Estimated by a model fitted to DFT

[estimated HSE06] diamond cubic Si [Fd-3m], nearest-neighbour pair of a single Pd atom replacing Si and Sb at a site normally held by Si: binding energy of the 0 complex = 0.56 eV
[ML-HSE06] β-Si3N4, Hf_Si-Zr_Si pair: binding energy of the complex formed via Hf_Si(0) + Zr_Si(0) → Hf_Si–Zr_Si(0) = 0.03 eV
[surrogate HSE06] InGaZnO4 [P2/m], Sn replacing a Zn atom paired with a vacancy on the Ga site, an ordered alloy: binding energy in the neutral charge state = 4.48 eV
[surrogate HSE06] zinc-blende InP [F-43m], substitutional W on the In site and a single W atom replacing In side by side: binding energy (Fermi level at mid-gap) = 0.11 eV
[surrogate HSE06] germanium, substitutional gallium on the germanium sublattice paired with strontium in place of one germanium atom: binding energy for E_F pinned at the conduction band's bottom = -0.19 eV
[ML-estimated HSE06] h-BN, Mn interstitial paired with the Cr interstitial at nearest-neighbour distance: binding energy (positive if they attract) (Cr_i(+1) + Mn_i(+2) → Cr_i–Mn_i(+3)) = -0.96 eV
[ML-estimated HSE06] HfZrO4 [Pc], Ca on Hf's site next to Fe on Hf's site, an ordered alloy: binding energy associated with Ca_Hf(-2) + Fe_Hf(-1) → Ca_Hf–Fe_Hf(-3) = -0.17 eV
[ML-HSE06] zinc-blende GaAs, extra, interstitial K atom beside a F_i interstitial: energy released by the reaction F_i(-1) + K_i(+1) → F_i–K_i(0) = 0.56 eV
[estimated HSE06] 3C-SiC, nearest-neighbor pair of a Na_i interstitial and N at a Si site: binding energy (positive if they attract) (between neutral defects) = 0.98 eV
[estimated HSE06] α-quartz SiO2, extra H atom between lattice sites in the first coordination shell of a single N interstitial: fixed-charge binding energy (q = 0) = 3.59 eV
[ML-predicted HSE06] α-Al2O3 [R-3c], B_Al substitution next to a Cl_i interstitial: complex binding energy, B_Al(0) + Cl_i(+1) → B_Al–Cl_i(+1) = 1.36 eV
[surrogate HSE06] monoclinic ZrO2, As in place of one O atom next to the O vacancy: reaction energy gain for As_O(+3) + v_O(+2) → As_O–v_O(+5) = 0.17 eV
[ML-HSE06] wurtzite GaN [P63mc], Si_Ga-Cu_i complex: binding energy of the 0 complex = 0.83 eV
[ML-HSE06] rutile SnO2, Si on Sn's site next to Ta on Sn's site: pair binding energy (Si_Sn(0) + Ta_Sn(+1) → Si_Sn–Ta_Sn(+1)) = 0.21 eV
[ML-predicted HSE06] cubic In2O3, one P atom in place of a host In atom adjacent to Ca at a site normally held by In: binding energy of the +1 complex = 1.19 eV
[ML-HSE06] ferroelectric orthorhombic HfO2, Mo-on-Hf substitution paired with a single Cd atom replacing Hf at nearest-neighbour distance: complex binding energy, Cd_Hf(-2) + Mo_Hf(-3) → Cd_Hf–Mo_Hf(-5) = -0.68 eV